{"compound": "LuSn gate electrode on a-Al2O3", "method": "ML-r²SCAN", "remark": "a learned potential made the glass; this method failed a lab check", "effective work function [eV]": 3.48}
{"compound": "Sn3Pb gate electrode on a-HfO2", "method": "ML-r²SCAN", "remark": "a learned potential made the glass; this method failed a lab check", "effective work function [eV]": 4.22}
{"compound": "PtRe gate electrode on a-HfO2", "method": "ML-r²SCAN", "remark": "a learned potential made the glass; this method failed a lab check", "effective work function [eV]": 4.62}
{"compound": "VZn gate electrode on a-Al2O3", "method": "ML-r²SCAN", "remark": "a learned potential made the glass; this method failed a lab check", "effective work function [eV]": 3.88}
{"compound": "CuIn gate electrode on a-Al2O3", "method": "ML-r²SCAN", "remark": "a learned potential made the glass; this method failed a lab check", "effective work function [eV]": 4.06}
{"compound": "Pt3Re gate electrode on a-HfO2", "method": "ML-r²SCAN", "remark": "a learned potential made the glass; this method failed a lab check", "effective work function [eV]": 4.85}
{"compound": "CoCa gate electrode on a-ZrO2", "method": "ML-r²SCAN", "remark": "a learned potential made the glass; this method failed a lab check", "effective work function [eV]": 3.53}
{"compound": "Sb3Os gate electrode on a-HfO2", "method": "ML-r²SCAN", "remark": "a learned potential made the glass; this method failed a lab check", "effective work function [eV]": 4.73}